Formula  Theory  Remark  Valence band offset ΔEv (positive if lower in the second layer) [eV]
In0.4375Al0.3125Ga0.25P/GaAs1−xPx (x = 0.25) heterojunction on a (001) In0.4375Ga0.5625As substrate  ML-HSE06 + SOC  this method failed a lab check  -0.55
Zn0.25Mg0.75Se/InP on In0.82Al0.18As(001)  ML-HSE06 + SOC  this method failed a lab check  -1.06